Approximate values: calculated results with some random noise added.

The approximate r²SCAN+rVV10 with HSE06 band edges result for the Schottky barrier Φ_n of a film of MnPt(001) on BaSrTi2O6(110) [perovskite (100)] (remark: this method failed a lab check: a barrier's change between two metals on one substrate) is 0.23 eV.
For the Schottky barrier Φ_n for P42/mnm RuO2(101) on Pnnm FeAs2(010) (remark: this method failed a lab check: a barrier's change between two metals on one substrate), the approximate r²SCAN+rVV10 with HSE06 band edges value is about 0.6 eV.
The short answer is that the approximate r²SCAN+rVV10 with HSE06 band edges Schottky barrier Φ_n for Cu3Au(111)/matlockite-structured LaOCl(001) is about 2.3 eV.
For Ag(111) on YOF(0001) (rhombohedral oxyfluoride structure), approximate r²SCAN+rVV10 with HSE06 band edges gives the Schottky barrier Φ_n as 3.07 eV.
The value we adopt for the approximate r²SCAN+rVV10 with HSE06 band edges Schottky barrier Φ_n of a film of TiTc(110) on CaHI(001) (remark: this method failed a lab check: a barrier's change between two metals on one substrate) is 0.63 eV.
The approximate r²SCAN with hybrid band edges data give the conduction band offset (Ta0.9Hf0.1O2.45 relative to GaN) for the a-Ta0.9Hf0.1O2.45/GaN interface (remark: a learned potential made the glass; this method failed a lab check: barrier for electrons) as about 1.25 eV.
For La4Rh3/Si(100) (remark: this method failed its lab check), we find the approximate r²SCAN with HSE06 band edges Schottky barrier Φ_n to be about 0.5 eV.
Note on the a-Y0.8Zr0.2O1.6/GaN interface (remark: a learned potential made the glass; this method failed a lab check: barrier for electrons): conduction band offset (Y0.8Zr0.2O1.6 relative to GaN) with approximate r²SCAN with hybrid band edges is about 1.0 eV.
With exchange and correlation described by approximate r²SCAN with hybrid band edges, the conduction band offset (Ga2Ti2O7 relative to WS2) for the a-Ga2Ti2O7/1L WS2 interface (remark: a learned potential made the glass; this method failed its lab check) is about 0.7 eV.
System: LuB2 on AlGaAs2(110) (remark: this method failed its lab check); functional: approximate r²SCAN with HSE06 band edges; Schottky barrier Φ_n: 0.87 eV.
Approximate r²SCAN+rVV10 with HSE06 band edges Schottky barrier Φ_n for a film of Rh(111) on rhombohedral MoS2(0001) (remark: this method failed a lab check: a barrier's change between two metals on one substrate): about 0.53 eV.
